Formula	Theory	Predicted bandgap of the second layer [eV]
Al0.125Ga0.875As/In0.5Al0.5As heterojunction, strained to Si0.75Ge0.25 (001)	ML-HSE06 with spin–orbit coupling	1.25
In0.8125Ga0.1875As/In0.75Al0.25As0.625P0.375 on InP(001)	ML-HSE06 with spin–orbit coupling	1.24